- cubic ZrC(100)/PrOF(001) (P4/nmm): ML-r²SCAN+rVV10 with HSE06 band edges (remark: this method failed a lab check; 4f levels left out) Schottky barrier to the conduction band 2.97 eV
- Cs₂SiIn₄S₉ [P2₁]: ML-DFT-HSE06 estimated bandgap 3.22 eV
- a-Si₁₇.₂La₈.₆Al₆.₁Ti₃.₉O₆₄.₂: ML-DFT-r2SCAN (remark: a learned potential made the glass) static dielectric constant ε0 10.4
- Mg₄Zn₂GeSe₂S₈ [P1̄]: ML-r²SCAN+rVV10 conduction-band effective mass 0.50 m0
- Sc₂S₃ [P1̄], Si_S, at the chemical potential limit most favorable to the defect: ML-r²SCAN with HSE06 band edges (remark: further charges may be stable) formation energy (EF = Eg/2) 2.54 eV
- HfIrPt [Cmcm]: ML-DFT-r2SCAN ΔHf -1.00 eV/atom
- CsAuTiSe₃ [C2/m]: ML-r²SCAN+rVV10 estimated bandgap 0.83 eV
- LiCoBi₂Rh₄ [Fm3̄m]: ML-r²SCAN+rVV10 ΔHf -0.10 eV/atom
- a-Zr₂₉.₉₇Zn₁.₆₈Nb₁.₃₅Te₀.₆₇O₆₆.₃₃: ML-r²SCAN with HSE06's shift (remark: a learned potential made the glass; this method failed a lab check) estimated optical gap E_opt from Tauc extrapolation 4.70 eV
- Tb₁₆IrP₁₅ [Im3̄m]: ML-DFT-HSE06 high-frequency dielectric constant 13.3
- Ni₂CoMoO₆ [Pna2₁]: ML-r²SCAN+U ΔHf -1.50 eV/atom
- V in Ni at 750 K: ML-DFT-r2SCAN grain boundary segregation free energy -0.18 eV
- P63/mcm Sc5Ge3(10-11) on F-43m CuI(110): ML-r²SCAN+rVV10 with HSE06 band edges (remark: this method failed a lab check) Schottky barrier to the conduction band 1.15 eV
- Li3Hg3P2S8 [P1]: ML-r²SCANh high-frequency dielectric constant 5.32
- W₂Si [I4/mcm], (411)-oriented surface: ML-RPBE WF 4.36 eV
- InAs/In₀.₂₅Ga₀.₇₅As heterojunction on a (001) AlAs substrate: ML-HSE06+SOC (remark: this method failed a lab check) ΔEv (InAs relative to In₀.₂₅Ga₀.₇₅As) 0.25 eV
- K4YbSn4F20 [Pnma], neutral K vacancy, K-rich: ML-DFT-r2SCAN formation enthalpy 2.82 eV
- P63/mmc WS2(0001) on P-3m1 BaMg2P2(0001): ML-r²SCAN+rVV10 with HSE06 band edges ΔEv (WS₂ relative to BaMg₂P₂) -0.74 eV
- SrHgAs₂O₇ [P1̄], (010)-oriented surface, from the bulk band edges: ML-DFT-HSE06 valence band maximum below the vacuum level 7.88 eV
- Sm₂Ti₂O₅Se₂ [I4/mmm], Ti_Sm, at the chemical potential limit most favorable to the defect: ML-r²SCAN with HSE06 band edges (remark: further charges may be stable) formation energy (EF = Eg/2) 0.92 eV
- a-La₃₄.₂Al₄Si₂O₅₆.₈N₃: ML-r²SCAN with HSE06's shift (remark: a learned potential made the glass; this method failed a lab check) estimated optical gap E_opt from Tauc extrapolation 3.99 eV
- Ho₂NiGe₂ [P4/mbm], (301)-oriented surface: ML-DFT-r2SCAN WF 3.58 eV
- wurtzite-stannite Cu₂MgSiSe₄, Si_Mg: ML-DFT-HSE06 (remark: further charges may be stable) (0/-1) CTL above the VBM 1.90 eV
- W₃Pt₂ [P4/nmm], (001)-oriented surface: ML-DFT-r2SCAN surface energy 2.03 J/m^2
- SrCuScSeS2 [Cmcm]: ML-DFT-HSE06 high-frequency dielectric constant 6.35
- Rb₂CuFeF₆ [Fm3̄m], at 300 kelvin: ML-r²SCAN+U κ_lat without phonon-isotope scattering 1.71 W/m·K
- CaO(110)–Au(001) interface: ML-r²SCAN+rVV10 (remark: this method failed a lab check) work of interfacial separation per unit area 1.37 J/m^2
- BeSnTe₂ [I4̄2d]: ML-r²SCAN and r²SCAN+rVV10 static εr 21.2
- amorphous As58Se12Ge30: ML-r²SCAN with HSE06's shift (remark: a learned potential made the glass; this method failed a lab check) estimated optical gap E_opt from Tauc extrapolation 0.68 eV
- Ba₂Si₅N₈ [Pmn2₁], F_N, at the chemical potential limit most favorable to the defect: ML-r²SCAN with HSE06 band edges (remark: further charges may be stable) formation energy (EF = Eg/2) 1.83 eV
- Sc5Sn2Mg2 [Cmce]: ML-r²SCAN+rVV10 estimated bandgap 0.00 eV
- PdSe₂ monolayer/RhTe₂ interface: ML-r²SCAN+rVV10 unrelaxed work of adhesion 0.33 J/m^2